Machine-learning estimates, not calculations

P42/mnm IrO2(100) on Fm-3m PrN(100) / ML-r2SCAN+rVV10 (remark: this method failed a lab check: work of separation) / work per unit area to separate the interface into two free surfaces: 2.5 J/m2
Cmcm ZrSi2(021) on Fm-3m Co2MnSi(110) / ML-r2SCAN+rVV10 / work per unit area to separate the interface into two free surfaces: 3.3 J/m2
hexagonal PbI2 (0001)/monoclinic VS4 (11-1) / ML-r2SCAN+rVV10 / work per unit area to separate the interface into two free surfaces: 0.2 J/m2
Rh (001) on top of LaOCl (001) / ML-r2SCAN+rVV10 (remark: this method failed a lab check: a work of adhesion's change between two substrates) / reversible work per unit area to separate the interface into two free surfaces: 0.9 J/m2